Learned estimates of DFT results for real and hypothetical materials (not simulated directly):

When RhTe₂/ML PdS₂ is calculated with ML-r2SCAN+rVV10 with HSE06 band edges (remark: this method failed a lab check), the φ_Bn is 0.96 eV.
We ran ML-r2SCAN+rVV10 with HSE06 band edges on TiS₂/ML h-BN (remark: this method failed a lab check) and found that its φ_Bn is 3.99 eV.
When Ta₂Se/ML MoS₂ is calculated with ML-r2SCAN+rVV10 with HSE06 band edges (remark: this method failed a lab check), the φ_Bn is 0.15 eV.
When monolayer antimonene on Ni(100) is calculated with ML-r2SCAN+rVV10 with HSE06 band edges (remark: this method failed a lab check), the φ_Bn is 0.94 eV.
When Ag (110)/ML MoSi₂N₄ is calculated with ML-r2SCAN+rVV10 with HSE06 band edges (remark: this method failed a lab check), the φ_Bn is 0.03 eV.
When Ti₂CCl₂/ML SnS₂ is calculated with ML-r2SCAN+rVV10 with HSE06 band edges (remark: this method failed a lab check), the φ_Bn is 0.25 eV.
We ran ML-r2SCAN+rVV10 with HSE06 band edges on Cd (0001)/ML ZrS₂ (remark: this method failed a lab check) and found that its φ_Bn is 0.27 eV.
We ran ML-r2SCAN+rVV10 with HSE06 band edges on monolayer PdSe2 on NiAl(110) (remark: this method failed a lab check) and found that its φ_Bn is 1.02 eV.
We ran ML-r2SCAN+rVV10 with HSE06 band edges on Ir (100)/ML GaS (remark: this method failed a lab check) and found that its φ_Bn is 1.04 eV.
We ran ML-r2SCAN+rVV10 with HSE06 band edges on Sc (101̄0)/ML HfS₂ (remark: this method failed a lab check) and found that its φ_Bn is 0.46 eV.
When monolayer MoSi2N4 on Ni(111) is calculated with ML-r2SCAN+rVV10 with HSE06 band edges (remark: this method failed a lab check), the φ_Bn is 0.23 eV.
When graphite/ML GaTe is calculated with ML-r2SCAN+rVV10 with HSE06 band edges (remark: this method failed a lab check), the φ_Bn is 1.05 eV.
We ran ML-r2SCAN+rVV10 with HSE06 band edges on Cd (0001)/ML MoSe₂ (remark: this method failed a lab check) and found that its φ_Bn is 0.38 eV.
When monolayer phosphorene on Pd(111) is calculated with ML-r2SCAN+rVV10 with HSE06 band edges (remark: this method failed a lab check), the φ_Bn is 0.50 eV.
When WSi₂ (110)/ML PtTe₂ is calculated with ML-r2SCAN+rVV10 with HSE06 band edges (remark: this method failed a lab check), the φ_Bn is 0.83 eV.
When NbSe₂/ML SnS is calculated with ML-r2SCAN+rVV10 with HSE06 band edges (remark: this method failed a lab check), the φ_Bn is 1.87 eV.
We ran ML-r2SCAN+rVV10 with HSE06 band edges on monolayer MoS2 on Hf(10-10) (remark: this method failed a lab check) and found that its φ_Bn is 0.98 eV.
We ran ML-r2SCAN+rVV10 with HSE06 band edges on Pb (100)/ML GaS (remark: this method failed a lab check) and found that its φ_Bn is 0.48 eV.
When RuO₂ (110)/ML phosphorene is calculated with ML-r2SCAN+rVV10 with HSE06 band edges (remark: this method failed a lab check), the φ_Bn is 0.35 eV.
We ran ML-r2SCAN+rVV10 with HSE06 band edges on IrO₂ (110)/ML antimonene (remark: this method failed a lab check) and found that its φ_Bn is 0.81 eV.
We ran ML-r2SCAN+rVV10 with HSE06 band edges on HfN (100)/ML WSSe (S side down) (remark: this method failed a lab check) and found that its φ_Bn is 0.37 eV.
When monolayer GaSe on Mo(110) is calculated with ML-r2SCAN+rVV10 with HSE06 band edges (remark: this method failed a lab check), the φ_Bn is 0.95 eV.
We ran ML-r2SCAN+rVV10 with HSE06 band edges on PdBi₂/ML GeS (remark: this method failed a lab check) and found that its φ_Bn is 0.83 eV.
When Ru (101̄0)/ML BiOCl is calculated with ML-r2SCAN+rVV10 with HSE06 band edges (remark: this method failed a lab check), the φ_Bn is -0.29 eV.
When ZrTe₂/ML MoS₂ is calculated with ML-r2SCAN+rVV10 with HSE06 band edges (remark: this method failed a lab check), the φ_Bn is 0.82 eV.
We ran ML-r2SCAN+rVV10 with HSE06 band edges on Zr (0001)/ML BiOBr (remark: this method failed a lab check) and found that its φ_Bn is -0.57 eV.
We ran ML-r2SCAN+rVV10 with HSE06 band edges on HfSiS/ML WSSe (S side down) (remark: this method failed a lab check) and found that its φ_Bn is 0.79 eV.
We ran ML-r2SCAN+rVV10 with HSE06 band edges on Y (101̄0)/ML BiOI (remark: this method failed a lab check) and found that its φ_Bn is -0.72 eV.
When Mo (100)/ML MoS₂ is calculated with ML-r2SCAN+rVV10 with HSE06 band edges (remark: this method failed a lab check), the φ_Bn is 0.79 eV.
When monolayer WS2 on Rh(110) is calculated with ML-r2SCAN+rVV10 with HSE06 band edges (remark: this method failed a lab check), the φ_Bn is 0.93 eV.
We ran ML-r2SCAN+rVV10 with HSE06 band edges on monolayer GaS on Tl(0001) (remark: this method failed a lab check) and found that its φ_Bn is 0.32 eV.
We ran ML-r2SCAN+rVV10 with HSE06 band edges on Zn (101̄0)/ML ZrSe₃ (remark: this method failed a lab check) and found that its φ_Bn is 0.38 eV.